Within ML-r²SCAN, the (10-11) surface of PtMgB (P63/mmc) is found to have a work function Φ of 4.0 eV.

the NbWTe4 (30-1) surface (Cm) was studied in ML-r²SCAN, where its work function Φ equals 4.9 eV.

The (001) surface of Sr12Zn6Cu3Ag9W8 (I-4m2) was studied in ML-r²SCAN, where its work function Φ equals 2.5 eV.

The (101) surface of YNbB2 (Pnma) was studied in ML-r²SCAN, where its work function Φ equals 2.6 eV.

Within ML-r²SCAN, the SrLaZr3Ru2SnS (001) surface (P4/nmm) is found to have a work function Φ of 1.8 eV.

The (150) surface of ScTe3 (Cmcm) was studied in ML-optB86b-vdW, where its work function Φ equals 5.1 eV.

the Fe2VTi (331) surface (Fm-3m) was studied in ML-r2SCAN+rVV10, where its work function Φ equals 4.1 eV.

Within ML-r²SCAN, the Al2Zn3GaCu8 (110) surface (P-4n2) is found to have a work function Φ of 4.7 eV.

Within ML-r²SCAN, the MnCoRhSb (111) surface (P4/nmm) is found to have a work function Φ of 4.3 eV.

the WPt (001) surface (Pmma) was studied in ML-r²SCAN, where its work function Φ equals 5.3 eV.

the SrV18Si2Ru5W15 (001) surface (Pmm2) was studied in ML-r²SCAN, where its work function Φ equals 2.4 eV.

Within ML-r²SCAN, the (201) surface of ZrNiGe2 (P4/nmm) is found to have a work function Φ of 4.4 eV.